ML-r²SCAN+rVV10 gives PdBi₂/monolayer platinum disulfide an ideal work of separation (unrelaxed) of 0.44 J/m^2.
ML-r²SCAN+rVV10 predicts that cobalt(0001)/monolayer tin monoxide has an ideal work of separation (unrelaxed) of 1.58 J/m^2.